According to ML-r²SCAN, quasi-harmonic to first order, O8RbRu2Sr (space group C2/m) has an αV/3 at 300 K (r2SCAN) of 16.4 ppm/°C.
According to ML-r²SCAN, quasi-harmonic to first order, In(HF)(HF2)F2 (space group P-1) has an αV/3 at 300 K (r2SCAN) of 23.0 ppm/°C.
At the ML-r²SCAN, quasi-harmonic to first order level, HgO8Sr7 (space group Fm-3m) shows an αV/3 at 300 K (r2SCAN) of 13.2 ppm/°C.
According to ML-r²SCAN, quasi-harmonic to first order, Nb6BiGe (space group Pm-3) has an αV/3 at 300 K (r2SCAN) of 7.8 ppm/°C.